Predictions of a model fitted to DFT for materials that may not exist.

ML-r²SCAN+rVV10 gives CdS(11-20) [P6_3mc] on top of HgCdTe2(100) [P-4m2] [zincblende (110)] an interface dipole potential step ΔV of 0.37 eV.
ML-DFT-r2SCAN gives Sn3CoZn2 (Cmmm) a spectral reflectance R(λ) at 633 nm of 63.5 %.